# Properties predicted by machine learning for possibly hypothetical materials (not calculations)

ML-r2SCAN+rVV10 with HSE06 band edges gives Rb2S(111)/CaPtO3(010) a valence offset (film less substrate) of -0.2 eV.

ML-r2SCAN+rVV10 with HSE06 band edges predicts that AuBr(001)/PdS2(001) has a valence offset (film less substrate) of -0.6 eV.

ML-r2SCAN+rVV10 with HSE06 band edges predicts that Ge2Sb2Te5(0001)/GdTaO4(010) (remark: 4f levels left out) has a valence offset (film less substrate) of 3.7 eV.

ML-r2SCAN+rVV10 with HSE06 band edges gives Fm-3m RbF(100) on I-42d AgGaSe2(110) a valence offset (film less substrate) of -2.5 eV.

ML-r2SCAN+rVV10 with HSE06 band edges predicts that BaSb2O6(11-20)/SiC(110) (F-43m) has a valence offset (film less substrate) of -2.7 eV.

ML-r2SCAN+rVV10 with HSE06 band edges predicts that NaF(100)/La4Ti3O12(10-14) has a valence offset (film less substrate) of -3.0 eV.

ML-r2SCAN+rVV10 with HSE06 band edges gives MgWO4(110)/Ta3N5(001) a valence offset (film less substrate) of -2.7 eV.

ML-r2SCAN+rVV10 with HSE06 band edges gives La2Hf2O7(110)/ZnSnSb2(110) a valence offset (film less substrate) of -3.2 eV.

ML-r2SCAN+rVV10 with HSE06 band edges predicts that InGaO3(11-20)/SnO2(100) has a valence offset (film less substrate) of 0.5 eV.

ML-r2SCAN+rVV10 with HSE06 band edges gives BaHBr(001)/Cu3TaSe4(110) a valence offset (film less substrate) of -1.3 eV.

ML-r2SCAN+rVV10 with HSE06 band edges gives ZrOS(110)/PbZrO3(100), fit 2 a valence offset (film less substrate) of -0.7 eV.

ML-r2SCAN+rVV10 with HSE06 band edges gives HgCdTe2(100) [zincblende (110)]/TiS3(10-1) a valence offset (film less substrate) of 0.3 eV.

ML-r2SCAN+rVV10 with HSE06 band edges predicts that LaSb5O12(10-14)/cubic C(111) has a valence offset (film less substrate) of -1.0 eV.

ML-r2SCAN+rVV10 with HSE06 band edges predicts that Sc2O2S(0001)/rhombohedral Al2O3(01-12), fit 2 has a valence offset (film less substrate) of 1.7 eV.

ML-r2SCAN+rVV10 with HSE06 band edges gives ZnSe(110)/Na2O(110), fit 2 a valence offset (film less substrate) of 1.5 eV.

ML-r2SCAN+rVV10 with HSE06 band edges predicts that F-43m CdSe(100) on Fm-3m KCl(110) has a valence offset (film less substrate) of 2.5 eV.